compound  theory  remark  ε(0)
amorphous Sn45In44La11 oxide  ML-r2SCAN meta-GGA  a learned potential made the glass  16.3
non-crystalline Si₁₇.₆Ta₁₀.₁Mg₅.₆Pb₄.₁O₄₆.₉N₁₅.₆  ML-r2SCAN meta-GGA  a learned potential made the glass  11.5
non-crystalline Al-Sr-La-B-O (cation ratio Al:Sr:La:B = 64:18:9:9)  ML-r2SCAN meta-GGA  a learned potential made the glass  10.1
non-crystalline Ta-Hf-O (cation ratio Ta:Hf = 75:25)  ML-r2SCAN meta-GGA  a learned potential made the glass  18.3